# Learned estimates of DFT results (not calculations)

formula  space group  system  theory  remark  result
tetragonal Na2CuTaSe4  P-42m, tetragonal  Se monovacancy  ML-HSE06  further charges may be stable  (+1/0) CTL above the VBM 0.82 eV
cubic KBr(100)/tetragonal GeO2(110) heterojunction  -  -  ML-r2SCAN+rVV10 with HSE06 band edges  -  valence band discontinuity ΔE_v (positive if higher in the film) 1.44 eV
CuBi6O8(SO4)2  P-1  (001) surface, from the bulk band edges  ML-r2SCAN+rVV10  -  ionisation energy 6.17 eV
Na2TlSe2Mo2O12  Cm  -  ML-r²SCAN  -  predicted E_gap 1.39 eV
monoclinic MgCuAu4O8  C2, monoclinic  -  ML-r²SCAN  -  isotope-pure κ_ph at T = 300 K, averaged over directions (BTE, r2SCAN) 11.2 W/m-K
melt-quenched amorphous Ta0.86Hf0.1Si0.04O2.43  -  -  ML-r2SCAN with HSE06's shift  a learned potential made the glass; this method failed a lab check  predicted E_Tauc 4.72 eV
a-Co0.71Ti0.09Fe0.05Si0.15  -  -  ML-r²SCAN  a learned potential made the glass  density ρ 7.72 g/cm^3
monoclinic Ba2Y4Al2Zn3Sn3  C2/m, monoclinic  -  ML-r²SCAN  -  predicted E_gap 0.00 eV